formula  functional  remark  n-type Schottky barrier height [eV]
Mo3S4–H-terminated diamond(110) interface  ML-r2SCAN with HSE06 band edges  this method failed a lab check  4.91
RhTe–ZnTe(001) interface  ML-r2SCAN with HSE06 band edges  this method failed a lab check  1.65
YPt2–4H-SiC(000-1) interface  ML-r2SCAN with HSE06 band edges  this method failed a lab check  1.08
ScNi on Si(110)  ML-r2SCAN with HSE06 band edges  this method failed a lab check  0.30
ErPt3–ZnO(10-10) interface  ML-r2SCAN with HSE06 band edges  this method failed a lab check; 4f levels left out  -0.23
LaRh3–InAlAs2(001) interface  ML-r2SCAN with HSE06 band edges  this method failed a lab check  0.35
NbPtSi–CdZnTe2(001) interface  ML-r2SCAN with HSE06 band edges  this method failed a lab check  0.86
TiSi2–β-Ga2O3(-201) interface  ML-r2SCAN with HSE06 band edges  this method failed a lab check  -0.15
MgIn–Si(001) interface, with Te segregated at the interface  ML-r2SCAN with HSE06 band edges  this method failed a lab check  0.33
ZrCu5 on Ge(001)  ML-r2SCAN with HSE06 band edges  this method failed a lab check  0.37
Y5Sn3–BP(001) interface  ML-r2SCAN with HSE06 band edges  this method failed a lab check  0.87
ZrPd3–GaN(10-10) interface  ML-r2SCAN with HSE06 band edges  this method failed a lab check  0.93
TiIr3–4H-SiC(000-1) interface  ML-r2SCAN with HSE06 band edges  this method failed a lab check  1.32
IrTe2–SiGe(110) interface  ML-r2SCAN with HSE06 band edges  this method failed a lab check  0.76
V5Si3–AlGaN2(0001) interface  ML-r2SCAN with HSE06 band edges  this method failed a lab check  1.40
HfRh3–CdSe(0001) interface  ML-r2SCAN with HSE06 band edges  this method failed a lab check  -0.35